ML-r²SCAN predicts that Hf in Pt at 450 K has a Gibbs free energy of grain boundary segregation of -0.09 eV.
ML-r2SCAN with HSE06 band edges predicts that RhSn2/In2AsP (110) (remark: this method failed a lab check) has a barrier height ΦBn of 0.00 eV.
ML-r²SCAN gives amorphous Se65Ti18P12B5 oxide (remark: a learned potential made the glass) a static relative permittivity of 11.3.
ML-r2SCAN+rVV10 gives amorphous In0.22As0.06Se0.72 (remark: a learned potential made the glass) an energy of formation ΔEf of -0.28 eV atom⁻¹.
ML-RPBE predicts that the Sm3ReO7(100) surface (space group #134) has a CO adsorption energy (RPBE) of -0.73 eV.
ML-r²SCAN predicts that the CaRhGe2(110) surface (space group #82) has a work function Φ of 3.19 eV.
ML-r2SCAN+rVV10 predicts that MgCd2Te3 (space group #9) has a κL (avg., isotopically pure, 300 K, r2SCAN-BTE) of 3.6 W/m·K.
ML-r²SCAN predicts that HfRuRh2B (space group #123) has a plasma energy of 3.46 eV.